These calculated values have been blurred a little, so none is exact.

Approximate r2SCAN+rVV10 interface separation energy for a film of LaRhO3(001) [Pnma] on La2O3(110) [Ia-3]: 1.97 J/m2.
The approximate r2SCAN+rVV10 number for the interface separation energy of P63/mmc PtSb(10-10) on Pm-3m K3OI(100) (remark: this method failed a lab check: work of separation) is 0.6 J/m2.
Going by approximate r2SCAN+rVV10, the interface separation energy for a film of CaMg2N2(0001) [P-3m1] on Cu2HgSiTe4(001) [I-42m] should be 0.85 J/m2.
Note on P63/mmc Dy(10-11) on Fm-3m CaTe(100) (remark: this method failed a lab check: work of separation): interface separation energy with approximate r2SCAN+rVV10 is about 0.51 J/m2.
As for Ag(001)/quartz-structured SiO2(0001) (remark: this method failed a lab check: a work of adhesion's change between two substrates), the work of interfacial separation per unit area with approximate r2SCAN+rVV10 comes out at about 0.1 J/m2.
For reference, the approximate r2SCAN+rVV10 work of interfacial separation per unit area for TiN(001)/Ta2Si(101) is about 3.22 J/m2.
The entry for a film of Ta4AlC3(0001) [P63/mmc] on BaPdS2(110) [Cmcm] (remark: this method failed a lab check: work of separation) records the approximate r2SCAN+rVV10 interface separation energy as about 2.89 J/m2.
In the approximate r2SCAN+rVV10 description of RuAl(110)/BaSO4(001) (remark: this method failed its lab check), the work of interfacial separation per unit area is 0.87 J/m2.
If you need the interface separation energy for a film of Co(0001) [P63/mmc] on ZnO(0001)A [P63mc] (remark: this method failed a lab check: work of separation), approximate r2SCAN+rVV10 gives 2.41 J/m2.
Within the approximate r2SCAN+rVV10 approximation, the interface separation energy for Pm-3m NbIr3(111) on Pnma NdBO3(011) (remark: this method failed a lab check: work of separation) takes the value about 1.49 J/m2.
As for a film of Be(10-11) [P63/mmc] on TaBO4(100) [I41/amd] (remark: this method failed a lab check: work of separation), the interface separation energy with approximate r2SCAN+rVV10 comes out at 1.54 J/m2.
For reference, the approximate r2SCAN+rVV10 interface separation energy for a film of CdSe(100) [F-43m] on NiO(100) [Fm-3m] is 0.9 J/m2.
In the approximate r2SCAN+rVV10 description of a film of V6C5(0001) [P3112] on ZrO2(001) [P42/nmc] (remark: this method failed a lab check: work of separation), the interface separation energy is 2.83 J/m2.
Property: work of interfacial separation per unit area; system: CuZn(110)/baddeleyite-structured ZrO2(−111) (remark: this method failed a lab check: a work of adhesion's change between two substrates); approximate r2SCAN+rVV10 value: 0.84 J/m2.
Approximate r2SCAN+rVV10 | a film of GaSb(111)B [F-43m] on CdSe(0001)A [P63mc] | interface separation energy | about 1.50 J/m2
Method: approximate r2SCAN+rVV10; property: interface separation energy; structure: Fd-3m MgCu2(110) on Cmce Ga(111); value: about 2.46 J/m2.
The entry for a film of YbHg(100) [Pm-3m] on Tc(10-11) [P63/mmc] records the approximate r2SCAN+rVV10 interface separation energy as about 3.46 J/m2.
